Ti3Ni5 in Cmmm, #65 | ML-r2SCAN (remark: without LO-TO splitting) | highest-frequency Γ mode without LO–TO splitting 287 cm^-1
Ag2Mn2GeS6 in C2/m, #12 | ML-r²SCANh (remark: without LO-TO splitting) | highest-frequency Γ mode without LO–TO splitting 355 cm^-1
LaVO3 in Pnma, #62 | ML-r²SCAN+U (remark: without LO-TO splitting) | highest-frequency Γ mode without LO–TO splitting 681 cm^-1
MgMn3Cr8O16 in P-4m2, #115 | ML-r²SCAN+U (remark: without LO-TO splitting) | highest-frequency Γ mode without LO–TO splitting 686 cm^-1
Sr3In2O6 in I4/mmm | ML-r²SCANh (remark: without LO-TO splitting) | highest-frequency Γ mode without LO–TO splitting 635 cm^-1
SrTaF7 in P2_1/m, #11 | ML-r2SCAN (remark: without LO-TO splitting) | highest-frequency Γ mode without LO–TO splitting 662 cm^-1
ordered SiSe1.5S0.5 in C2, #5 | ML-r²SCAN+rVV10 (remark: without LO-TO splitting) | highest-frequency Γ mode without LO–TO splitting 522 cm^-1
BaSr3Ca12O16 in C2 | ML-r2SCAN (remark: without LO-TO splitting) | highest-frequency Γ mode without LO–TO splitting 509 cm^-1
olivine Mg2GeO4 | ML-r2SCAN (remark: without LO-TO splitting) | highest-frequency Γ mode without LO–TO splitting 817 cm^-1
Ag3CsWO5 in P2_1/c, #14 | ML-r2SCAN (remark: without LO-TO splitting) | highest-frequency Γ mode without LO–TO splitting 859 cm^-1
RhGdO3 in P63/mmc | ML-r²SCANh (remark: without LO-TO splitting) | highest-frequency Γ mode without LO–TO splitting 679 cm^-1
Ba2Gd(GeO3)2F3 in Pbcn | ML-r2SCAN (remark: without LO-TO splitting) | highest-frequency Γ mode without LO–TO splitting 835 cm^-1
SrSc2TiS6 in P-3m1, #164 | ML-r2SCAN (remark: without LO-TO splitting) | highest-frequency Γ mode without LO–TO splitting 359 cm^-1
Rb3SiTe3 in C2/m, #12 | ML-r²SCANh (remark: without LO-TO splitting) | highest-frequency Γ mode without LO–TO splitting 418 cm^-1
Cr2RuSe4 in P-1, #2 | ML-r2SCAN (remark: without LO-TO splitting) | highest-frequency Γ mode without LO–TO splitting 297 cm^-1
NiInF5 in C2/c | ML-r²SCAN+U (remark: without LO-TO splitting) | highest-frequency Γ mode without LO–TO splitting 600 cm^-1
Sr6Fe(CN2)2N3 in P2_12_12, #18 | ML-r2SCAN (remark: without LO-TO splitting) | highest-frequency Γ mode without LO–TO splitting 2117 cm^-1
Hf5Sn3O in P63/mcm | ML-r2SCAN (remark: without LO-TO splitting) | highest-frequency Γ mode without LO–TO splitting 385 cm^-1
KCuHgSiTe4 in P31 | ML-r2SCAN (remark: without LO-TO splitting) | highest-frequency Γ mode without LO–TO splitting 391 cm^-1
TiTaWRh in P4mm, #99 | ML-r2SCAN (remark: without LO-TO splitting) | highest-frequency Γ mode without LO–TO splitting 293 cm^-1
SnGeSe in R-3m, #166 | ML-r²SCAN+rVV10 (remark: without LO-TO splitting) | highest-frequency Γ mode without LO–TO splitting 238 cm^-1
RbNaLu2O4 in P-6m2 | ML-r2SCAN (remark: without LO-TO splitting) | highest-frequency Γ mode without LO–TO splitting 559 cm^-1
PtS2 in I4/mcm, #140 | ML-r2SCAN (remark: without LO-TO splitting) | highest-frequency Γ mode without LO–TO splitting 407 cm^-1
InGa2P3 in Cmc2_1, #36 | ML-r²SCAN+rVV10 (remark: without LO-TO splitting) | highest-frequency Γ mode without LO–TO splitting 377 cm^-1